Learned estimates of DFT results for real and hypothetical materials (not calculations)

[ML-r2SCAN + spin-orbit coupling] Be₇BO₇N in R3̄: spin-splitting parameter α of the conduction band = 0.0000 eV Å